Q: What does ML-r²SCAN+rVV10 with HSE06 band edges give for Mg2Sn(110) with a LaInO3(100) overlayer?
A: The valence offset (film less substrate) is -3.66 eV.

Task: estimate the ML-r²SCAN+rVV10 with HSE06 band edges result for the 1L InSe/VTe2 interface (remark: this method failed a lab check).
Answer: electron barrier 0.78 eV

Task: estimate the ML-HSE06 with spin–orbit coupling result for the In0.25Ga0.75As0.75Sb0.25/In0.25Ga0.75As interface, coherently strained to (001)-oriented InP (remark: this method failed a lab check).
Answer: electron barrier from the first layer into the second -0.10 eV

Task: estimate the ML-DFT-HSE06 result for the point defect O(i) in Ca4HfO10Si2 (Pmmm) (remark: further charges may be stable).
Answer: transition level above valence band (0/-1) 2.20 eV

Q: What does ML-r²SCAN+rVV10 give for VI2Zn (C2/m)?
A: The bulk modulus is 19.0 GPa.

Task: estimate the ML-r²SCAN+rVV10 result for K2LaNaSb2 (Cmce).
Answer: mean lattice thermal conductivity with one isotope of each element at 300 K by the Boltzmann equation in r2SCAN 1.28 W/(m K)

Task: estimate the ML-DFT-r2SCAN result for GaGe4Pt4Zr2 (Immm).
Answer: predicted band gap 0.00 eV

Q: What does ML-DFT-r2SCAN give for Ba2F6OSi (Cc)?
A: The electronic permittivity is 2.40.